These calculated values have been blurred a little, so none is exact

| Compound | Symmetry | Case | Theory | Transition level below conduction band (+2/+1) [eV] |
|---|---|---|---|---|
| monoclinic ZrO2 | P21/c | Nb atom occupying a Zr site beside Cl substituting for O | approximate HSE06 | 2.13 |